compound, space group, method, resistivity ρ at 300 K [μΩ cm]
Hf8Al4Cd9Pd27, P63/mmc, ML-DFT-r2SCAN, 42
Zr₂PtN₂, P3̄m1, ML-DFT-PBEsol, 34
Ga₂SiO₃, P6̄m2, ML-DFT-PBEsol, 21
ordered In₀.₂₅Ga₀.₇₅, I4̄2d, ML-PBEsol with spin–orbit coupling, 28
AlRuSc, P6̄m2, ML-DFT-r2SCAN, 36
Sc4Cr5P9, P-6m2, ML-DFT-r2SCAN, 68
KMoC5, P2/m, ML-DFT-r2SCAN, 20
Sn₂AgInLi₂, P4/nmm, ML-DFT-r2SCAN, 20
ZrSe, Pm, ML-PBEsol with spin–orbit coupling, 64
Fe₂La, P6/mmm, ML-DFT-r2SCAN, 73
IrGe, P6₃/mmc, ML-PBEsol with spin–orbit coupling, 18
Gd5Pt3, P63/mcm, ML-DFT-r2SCAN, 114
NiFe₃N, Pm3̄m, ML-DFT-PBEsol, 60
Sr₃Ba₄K, Pmmm, ML-DFT-r2SCAN, 41
TlTi₃N, Cmcm, ML-DFT-r2SCAN, 41
CuMgGe, P4/nmm, ML-DFT-r2SCAN, 9